Estimates for ideal, clean interfaces

At the estimated r²SCAN+rVV10 level, a film of TiH2 (101) [I4/mmm] on CaCd2Sb2 (0001) [P-3m1] (remark: this method failed a lab check: work of separation) shows a separation work of 0.88 J m⁻².

According to estimated r²SCAN+rVV10, a film of RbO (011) [Immm] on SrMg2Bi2 (0001) [P-3m1] has a separation work of 0.46 J m⁻².

At the estimated r²SCAN+rVV10 level, a film of SrTl (100) [Pm-3m] on LaPt2 (110) [Fd-3m] shows a separation work of 2.22 J m⁻².

At the estimated r²SCAN+rVV10 level, a film of CuAu (001) [P4/mmm] on Zn2SnO4 (010) [Imma] [spinel (110)] (remark: this method failed a lab check: work of separation) shows a separation work of 2.47 J m⁻².

At the estimated r²SCAN+rVV10 level, a film of HgI2 (001) [P4_2/nmc] on GeTe (100) [Fm-3m] shows a separation work of 0.31 J m⁻².

At the estimated r²SCAN+rVV10 level, a film of HfB2 (10-11) [P6/mmm] on LaP (100) [Fm-3m] (remark: this method failed a lab check: work of separation) shows a separation work of 1.87 J m⁻².

According to estimated r²SCAN+rVV10, I4/m Nb5Se4(110) on P63/mmc Zr3Al3C5(0001) has a separation work of 1.45 J m⁻².

According to estimated r²SCAN+rVV10, a film of YSi2 (001) [I4_1/amd] on MnAs (10-10) [P6_3/mmc] has a separation work of 1.56 J m⁻².

At the estimated r²SCAN+rVV10 level, a film of TiH2 (112) [I4/mmm] on ErSb (100) [Fm-3m] shows a separation work of 1.48 J m⁻².

At the estimated r²SCAN+rVV10 level, a film of As (0001) [R-3m] on Ca3AsN (100) [Pnma] (remark: this method failed a lab check: work of separation) shows a separation work of 0.68 J m⁻².

According to estimated r²SCAN+rVV10, B2O3 (01−11) covered by Zr (0001) (remark: this method failed a lab check: a work of adhesion's change between two substrates) has an ideal work of separation (W_sep) of 1.21 J m⁻².

According to estimated r²SCAN+rVV10, a film of TiGa3 (101) [I4/mmm] on TaRu (110) [P4/mmm] has a separation work of 3.88 J m⁻².